Neural-network predictions for materials that may not exist (not first-principles results).

ML-DFT (r2SCAN) run on Pd3SrBa2O12 in R-3m finished: estimated band gap = 0.00 eV
ML-r2SCAN+rVV10 with HSE06 band edges run on monolayer antimonene on Co(10-10) (remark: this method failed a lab check) finished: electron barrier = 0.90 eV
ML-r2SCAN+rVV10 run on PrRb2SbSe4 in P2_1/m finished: formation energy = -1.41 eV per atom
ML-DFT (r2SCAN) run on La2Cu3GaGe4 in P-4m2 finished: bulk modulus = 96 GPa
ML-DFT (r2SCAN) run on ZrHf2ScN5 in Cmcm, (130) surface finished: ionization potential = 3.82 eV
ML-DFT (r2SCAN) run on Cl impurity in Co at T = 650 K finished: free energy of segregation to grain boundaries = -1.24 eV
ML-r2SCAN+U and HSE06 run on GaCuTeO6 in P4_2nm finished: static dielectric constant = 14.5
ML-hybrid DFT (HSE06) run on Fe3TaC in P4/mmm finished: estimated band gap = 0.00 eV
ML-hybrid DFT (HSE06) run on Ca6SbAsPBr3 in C2/m finished: estimated band gap = 1.91 eV
ML-DFT (r2SCAN) run on non-crystalline 81ZnO·19P2O5 (remark: a learned potential made the glass) finished: static dielectric constant = 9.3
an ML model of a dielectric-dependent hybrid + spin-orbit coupling run on β-Ga2O3/β-Al1.25Ga0.75O3 on β-Al0.75Ga1.25O3(−201) (remark: this method failed a lab check) finished: electron barrier from the first layer into the second = 1.07 eV
ML-hybrid DFT (HSE06) run on Ba2CuO2Cl in R-3m, O vacancy (remark: further charges may be stable) finished: transition level above valence band (0/-1) = 3.68 eV
an ML model of the study of a defect (r2SCAN+rVV10, against HSE06's band edges) run on Ga4Sb3As in I-42m, interstitial Cu (remark: further charges may be stable) finished: defect's formation energy in mid-gap, under the growth that favours it = 1.45 eV
ML-DFT (r2SCAN) run on BeMnBaP2 in P2_1/m finished: shear modulus = 38.3 GPa
ML-DFT (r2SCAN) run on RuBaSF4 in Pbcm finished: bulk modulus = 58 GPa
ML-DFT (r2SCAN) run on ScTiZr in Cmcm finished: bulk modulus = 79 GPa